ML-r2SCAN shifted to the HSE06 gap gives Ca2YInO6 (space group R-3) an onset of direct absorption at 1 per μm of 3.88 eV.
ML-r2SCAN+U+rVV10 shifted to the HSE06 gap gives MnInF3 (space group P-1) an onset of direct absorption at 1 per μm of 2.48 eV.
ML-r2SCAN+U shifted to the HSE06 gap gives Na2MnF6 (space group P-3) an onset of direct absorption at 1 per μm of 5.47 eV.
ML-r2SCAN+rVV10 shifted to the HSE06 gap predicts that Ca5HgSe6 (space group C2/m) has an onset of direct absorption at 1 per μm of 2.52 eV.